Mo₂Be₃B₂ (Cmmm) was studied in ML-r²SCAN, where its reflectance at 450 nm equals 48.3 %.

Within ML-r²SCAN, Y₉Al₄Cu₂Ge₁₂ (C2/m) is found to have a reflectance at 450 nm of 51.6 %.

Within ML-r²SCAN, ScPd₂Ga₂ (Pmmn) is found to have a reflectance at 450 nm of 45.0 %.

Sr₂Al₄ZnCu₄Bi₃Pd₄ (P-4m2) was studied in ML-r²SCAN, where its reflectance at 450 nm equals 49.4 %.